# Machine-learning estimates for materials that may not exist (not calculations)

We ran ML-r2SCAN meta-GGA on ZnLa2Ca (space group P4/mmm) and found that its atomisation energy per atom is 2.98 eV per atom.
When AlCuRuSc (space group Pmmm) is calculated with ML-r2SCAN meta-GGA, the atomisation energy per atom is 4.96 eV per atom.
When Th2LiRb3Te6 (space group C2/m) is calculated with ML-r2SCAN+rVV10, the atomisation energy per atom is 4.08 eV per atom.
We ran ML-r2SCAN meta-GGA on KIn3Cr2O14H6 (space group R-3m) and found that its atomisation energy per atom is 4.25 eV per atom.
We ran ML-r2SCAN meta-GGA on Pa3C4 (space group P4/mcc) and found that its atomisation energy per atom is 7.47 eV per atom.
When Pb4Sr5 (space group P3121) is calculated with ML-r2SCAN meta-GGA, the atomisation energy per atom is 2.87 eV per atom.
We ran ML-r2SCAN meta-GGA on ZnGd (space group P4/mmm) and found that its atomisation energy per atom is 3.05 eV per atom.
We ran ML-r2SCAN meta-GGA on MgVTi2 (space group R-3) and found that its atomisation energy per atom is 3.86 eV per atom.
When AgCu3Ca4 (space group Pmm2) is calculated with ML-r2SCAN meta-GGA, the atomisation energy per atom is 2.98 eV per atom.
We ran ML-r2SCAN meta-GGA on Pd2NpGe2 (space group I4/mmm) and found that its atomisation energy per atom is 4.79 eV per atom.
When Ga9Nb4La8Ca27 (space group P4/mmm) is calculated with ML-r2SCAN meta-GGA, the atomisation energy per atom is 3.09 eV per atom.
When AmRhO6 (space group C2) is calculated with ML-r2SCAN+rVV10, the atomisation energy per atom is 4.64 eV per atom.
We ran ML-r2SCAN meta-GGA on RhZn2O4 (space group Imma) and found that its atomisation energy per atom is 4.11 eV per atom.
When Sr5P9 (space group Fdd2) is calculated with ML-r2SCAN+rVV10, the atomisation energy per atom is 3.97 eV per atom.
When Zr3ScTiIn6Sn (space group P63/m) is calculated with ML-r2SCAN meta-GGA, the atomisation energy per atom is 4.02 eV per atom.
We ran ML-r2SCAN meta-GGA on Sn4C2SbS (space group P-6m2) and found that its atomisation energy per atom is 4.16 eV per atom.
When La3Au2Ga4 (space group C2/m) is calculated with ML-r2SCAN meta-GGA, the atomisation energy per atom is 4.19 eV per atom.
We ran ML-r2SCAN meta-GGA on Ir17Ga3HfCa (space group P6/mmm) and found that its atomisation energy per atom is 6.49 eV per atom.
We ran ML-r2SCAN+rVV10 on AuK5Cl4 (space group C2/m) and found that its atomisation energy per atom is 3.21 eV per atom.
When AgAsO2 (space group C2) is calculated with ML-r2SCAN meta-GGA, the atomisation energy per atom is 3.76 eV per atom.
We ran ML-r2SCAN+rVV10 on Mg3SrO4 (space group P2/c) and found that its atomisation energy per atom is 5.18 eV per atom.
We ran ML-r2SCAN meta-GGA on CsGeSi3As4 (space group P2) and found that its atomisation energy per atom is 3.56 eV per atom.
When Zr2PdIr (space group P21/m) is calculated with ML-r2SCAN meta-GGA, the atomisation energy per atom is 6.53 eV per atom.
We ran ML-r2SCAN meta-GGA on Eu2Se4O11 (space group C2/c) and found that its atomisation energy per atom is 4.28 eV per atom.
We ran ML-r2SCAN meta-GGA on Sn2Ti (space group Fddd) and found that its atomisation energy per atom is 3.91 eV per atom.
We ran ML-r2SCAN meta-GGA on Mn3VP6O24 (space group R3) and found that its atomisation energy per atom is 5.17 eV per atom.
We ran ML-r2SCAN meta-GGA on NbAlV14Ge3Ir (space group I4mm) and found that its atomisation energy per atom is 5.03 eV per atom.
When Hf6GaSb2As2O3 (space group I4/mcm) is calculated with ML-r2SCAN meta-GGA, the atomisation energy per atom is 5.99 eV per atom.
We ran ML-r2SCAN+rVV10 on RhGe12S11O54 (space group P1) and found that its atomisation energy per atom is 4.52 eV per atom.
We ran ML-r2SCAN+rVV10 on MgSr2S4 (space group Fd-3m) and found that its atomisation energy per atom is 4.27 eV per atom.
We ran ML-r2SCAN meta-GGA on AgPdAuS2 (space group Cmc21) and found that its atomisation energy per atom is 3.42 eV per atom.
When Tc3Pt (space group P63/mmc) is calculated with ML-r2SCAN meta-GGA, the atomisation energy per atom is 6.44 eV per atom.